| Formula | Method | Remark | Young's modulus [GPa] |
|---|---|---|---|
| amorphous As43Te35Mg22 | ML-r2SCAN+rVV10 | a learned potential made the glass | 29.7 |
| amorphous Cr83B17 (ρ = 2.107 g/cm³) | ML-r2SCAN+rVV10 | a learned potential made the glass | 168 |
| amorphous Al76Nb24 oxide | ML-r2SCAN+rVV10 | a learned potential made the glass | 140 |
| amorphous Fe60P30B10 | ML-DFT-r2SCAN | a learned potential made the glass; the modulus is about 15% above a fully relaxed glass's | 158 |